Machine-learning estimates, not calculations

## HfZrO4 [Pc], Mg on Zr's site next to interstitial H, an ordered alloy
ML-predicted HSE results
remark: shallow levels aren't counted
(-/+) CTL above the VBM: 0.97 eV

## β-Ga2O3 [C2/m], Be on Ga's site next to interstitial F
ML-predicted HSE results
remark: shallow levels aren't counted
(2-/-) CTL above the VBM: 2.2 eV

## zinc-blende InP [F-43m], v_In-Nᵢ
estimated HSE results
remark: shallow levels aren't counted
(0/+) CTL above the VBM: 0.31 eV

## 4H-SiC, Cl_C-N_C
ML-estimated HSE results
remark: shallow levels aren't counted
(+/2+) CTL above the VBM: 2.17 eV

## wurtzite AlN [P63mc], Ta on Al's site next to Te on N's site
ML-estimated HSE results
remark: shallow levels aren't counted
(2+/3+) CTL above the VBM: 2.8 eV

## alpha-quartz SiO2 [P3221], N on O's site next to Sc on Si's site
ML-estimated HSE results
remark: shallow levels aren't counted
(-/0) CTL above the VBM: 3.2 eV

## baddeleyite-type HfO₂, W_Hf-W_Hf
ML-HSE results
remark: shallow levels aren't counted
(3-/2-) CTL above the VBM: 5.51 eV

## β-Si₃N₄, B_Si-C_Si
surrogate HSE results
remark: shallow levels aren't counted
(3-/2-) CTL above the VBM: 4.65 eV

## BN [F-43m], Ga_B-v_N
surrogate HSE results
remark: shallow levels aren't counted
(+/2+) CTL above the VBM: 0.42 eV

## cubic Sc2O3 [Ia-3], N on O's site next to interstitial Co
estimated HSE results
remark: shallow levels aren't counted
(2+/4+) CTL above the VBM: 1.12 eV

## wurtzite GaN, S_N-Clᵢ
ML-HSE results
remark: shallow levels aren't counted
(+/2+) CTL above the VBM: 1.82 eV

## monoclinic ZrO₂, Nb_Zr-Ta_Zr
ML-estimated HSE results
remark: shallow levels aren't counted
(0/+) CTL above the VBM: 4.23 eV

## diamond cubic Si [Fd-3m], Pd on Si's site next to Pd on Si's site
estimated HSE results
remark: shallow levels aren't counted
(-/0) CTL above the VBM: 0.88 eV

## zinc-blende GaAs [F-43m], Nb_Ga-v_As
surrogate HSE results
remark: shallow levels aren't counted
(+/2+) CTL above the VBM: 0.2 eV

## wurtzite BeO [P63mc], Re on Be's site next to interstitial Cu
surrogate HSE results
remark: shallow levels aren't counted
(2+/3+) CTL above the VBM: 3.05 eV

## rutile SnO₂, Fe_Sn-Nb_Sn
ML-estimated HSE results
remark: shallow levels aren't counted
(+/2+) CTL above the VBM: 0.57 eV